Estimated by a model fitted to DFT

compound & functional & remark & work of separation [J m⁻²] \\
\hline
P4/mmm CuAu (110)/P6$_{3}$/m Nb$_{3}$Se$_{4}$ (10$\bar{1}$0) junction & ML-estimated r2SCAN+rVV10 & - & 1.55 \\
I4/mcm W$_{2}$B (001)/I4/m Hf$_{5}$Te$_{4}$ (110) junction & ML-estimated r2SCAN+rVV10 & - & 2.41 \\
Pm$\bar{3}$m ZrIr$_{3}$ (100)/R$\bar{3}$m Al$_{4}$C$_{3}$ (0001) junction & ML-estimated r2SCAN+rVV10 & this method failed a lab check: work of separation & 3.22 \\
Fm$\bar{3}$m Cu (100)/P$\bar{3}$1c Ti$_{6}$O (10$\bar{1}$0) junction & ML-estimated r2SCAN+rVV10 & - & 3.53 \\